Estimates, from a fitted model

For each compound: ML-estimated band gap [eV]; ML-estimated highest optical phonon frequency [cm⁻¹]
Ba3.996Tb0.004Al14O25: 6.2 970
Ba0.75Cu0.25In2O4: 2.6 700
KLa0.8Pr0.2TiO4: 4.0 810
KNa2P: 1.4 190
LiZnGe2H5O8: 5.2 2500
Pd0.15Ba0.85La2ZnO5: 3.5 660
Rb0.9Ag0.1SbTe2: 0.72 160
hexagonal Zn0.93Sb0.07O (space group #186): 3.2 610
BaMgOS: 4.1 540
Ag2In1.95Al0.05SeS3: 1.8 360
Cl5Ge2N: 4.9 810
Cd0.27Ga0.8Sb0.73Te0.2: 0.73 230
Ta3Cl8: 1.2 420
CsPrSe2: 2.9 170
SnSi0.99Ge0.01: 0.9 390
Rb6InAgPd3Se8: 1.5 270
CsMgBr3: 6.5 290
KHS0.98Se0.02: 4.1 2500
monoclinic Br3FGe (space group #14): 4.5 530
BaF0.29H1.71: 3.6 1000
AgLaPdS4: 1.2 380
Br4PdRb2: 1.8 240
Y0.8Gd0.2FeO3: 2.1 670
Ba1.2Sr0.8GeSe4: 2.4 300